Task: estimate the ML-r2SCAN meta-GGA result for Li2Ag3B12 (P42/mmc).
Answer: E_f 0.01 eV/atom

Task: estimate the ML-r2SCAN meta-GGA result for non-crystalline Si–Sr–Ti–O–N (16.8 at.% Si, 13.5 at.% Sr, 10.7 at.% Ti, 40.1 at.% O and 18.9 at.% N) (remark: a learned potential made the glass).
Answer: estimated gap with tail states 2.45 eV

Q: What does ML-r²SCAN+rVV10 give for Al2AgKCl8 (P-3)?
A: The hole effective mass is 7.6 m_e.

Q: What does ML-HSE06 + spin-orbit coupling give for the Zn0.5625Cd0.4375Se–GaAs0.4375P0.5625 heterointerface (substrate: In0.5Al0.25Ga0.25As0.3125P0.6875(001)) (remark: this method failed a lab check)?
A: The valence band offset (first layer relative to the second layer) is -0.67 eV.